At the ML-DFT-r2SCAN level, Zr2Cu5Zn5 in Pmmm shows an imaginary part of the dielectric function at 633 nm of 15.

According to ML-r2SCAN+rVV10, Sc5Sb4Te in I4/m has an imaginary part of the dielectric function at 633 nm of 14.

According to ML-DFT-r2SCAN, Rb2Sr2Zn8Si3Ni in C2/m has an imaginary part of the dielectric function at 633 nm of 16.

At the ML-DFT-r2SCAN level, Ca6V6Pt2Rh in Fddd shows an imaginary part of the dielectric function at 633 nm of 17.

According to ML-DFT-r2SCAN, Ti4Nb4AlInAu2C4 in P1 has an imaginary part of the dielectric function at 633 nm of 20.

At the ML-DFT-r2SCAN level, YScAg2Sn2 in P3m1 shows an imaginary part of the dielectric function at 633 nm of 28.

At the ML-DFT-r2SCAN level, Ni5Ga2 in Pnma shows an imaginary part of the dielectric function at 633 nm of 20.

At the ML-DFT-r2SCAN level, Sc3PtRh in P63/m shows an imaginary part of the dielectric function at 633 nm of 16.